According to ML-DFT (PBEsol), the zirconium nickel phosphide ZrNi3P2 [C2/m] has a shear modulus of 88 GPa.
According to ML-r2SCAN+rVV10, the radium magnesium arsenide RaMg2As2 [P-3m1] (temperature: 300) has an isotopically pure average lattice thermal conductivity at 300 K (r2SCAN, BTE) of 5.8 W m-1 K-1.
According to ML-r2SCAN meta-GGA, the interchange of one Ga atom and one Ba atom in Ba-Au-Ga compound Ba2Au5Ga3 [P-4m2] (charge: 0) has an antisite pair formation energy (nearby sites) of 1.78 eV.
According to ML-HSE06 hybrid DFT, C15H14INO [P21] has an estimated band gap of 3.95 eV.
According to ML-r2SCAN on a learned potential's paths, As_i diffusion in MnSb3As6 [R3] (path: the easiest) has an E_mig of 0.47 eV.
At the ML-r2SCAN meta-GGA level, the Sr-Cu-In compound SrCu9In4 [I4/mcm] shows an electrical resistivity at 300 K of 19.5 μΩ·cm.
At the ML-r2SCAN meta-GGA level, the Pd-In-Zn compound Pd2In4Zn [C2/m] shows a plasma energy ħω_p of 5.95 eV.
At the ML-r2SCAN meta-GGA level, the (0001) surface of AuSn2As [R-3m] shows a γ_surf of 0.56 J/m².
At the ML-r2SCAN+rVV10 level, I4H10Cl2FeBr2 [C2/c] (remark: without LO-TO splitting) shows a top zone-centre optical mode of 2721 cm^-1.
At the ML-r2SCAN meta-GGA level, a crystalline Pb3Ta/a-Al2O3 stack, with 4.5 interfacial O atoms per nm² (remark: a learned potential made the glass) shows an ideal work of separation with unrelaxed surfaces of 1.81 J/m².
At the ML-r2SCAN+U level, Ni6OF11 [Cm] (at 300 K) shows a κ_lat without phonon-isotope scattering of 7.0 W m-1 K-1.
According to ML-r2SCAN+rVV10, the lithium barium chloride Li4BaCl6 [P1] (T = 300 K) has a κ_lat without phonon-isotope scattering of 0.80 W m-1 K-1.
According to ML-r2SCAN+U, the interchange of one Mo atom and one Y atom in yttrium molybdenum oxide Y2MoO5 [Pnma] (charge: 0) has an antisite pair formation energy (nearby sites) of 2.16 eV.
According to ML-r2SCAN meta-GGA, SiO2/HfO2 (amorphous, oxide dipole layer with Ho/Ta = 75/25) (remark: a learned potential made the glass; this method failed a lab check; the HfO2 is largely crystalline) has a Vth shift of -0.235 V.
According to ML-r2SCAN meta-GGA, the magnesium manganese sulfide Mg3MnS4 [P2/c] has a me* of 1.78 m_e.
According to ML-r2SCAN meta-GGA, amorphous Fe53B42Cu5 (remark: a learned potential made the glass; the modulus is about 15% above a fully relaxed glass's) has a modulus of elasticity in tension of 222 GPa.
At the ML-r2SCAN meta-GGA level, a (10-10) slab of Y-Cu-Al compound YCuAl [P-62m] shows an electron work function of 3.02 eV.
At the ML-r2SCAN+rVV10 level, Sr3Ge2P4 [P21/c] shows a mh of 0.82 m_e.
At the ML-r2SCAN meta-GGA level, NiBi2/6H-SiC(0001) shows a specific interfacial energy of 1.13 J/m².
According to ML-r2SCAN meta-GGA, the Y-Ni-Sn compound Y4Ni3Sn [Pmm2] has a bulk modulus B0 of 75 GPa.
According to ML-r2SCAN+rVV10, amorphous Hf31Sb5Al42Se22 (remark: a learned potential made the glass) has an E_form of -0.56 eV per atom.
According to ML-r2SCAN+rVV10, Hg3Se2S(101) surface [Cc] has a γ_surf of 0.32 J/m².
At the ML-r2SCAN+U and HSE06 level, Mn2ZnB4O9 [R-3m] shows a static dielectric constant κ of 8.9.
At the ML-r2SCAN meta-GGA level, amorphous Ga0.47In0.43Zn0.1Ox (remark: a learned potential made the glass) shows a total dielectric constant (electronic + ionic) of 13.8.